Sr2Rh3Sn4 [Fmmm] | ML-DFT (r2SCAN) | Im ε_inter at ħω = 2 eV 17
HfNb5In6 [Immm] | ML-DFT (r2SCAN) | Im ε_inter at ħω = 2 eV 19
Mn3Co4Al [I4/mmm] | ML-DFT (r2SCAN) | Im ε_inter at ħω = 2 eV 14
Y3Pd12Ag [P4/mmm] | ML-DFT (r2SCAN) | Im ε_inter at ħω = 2 eV 15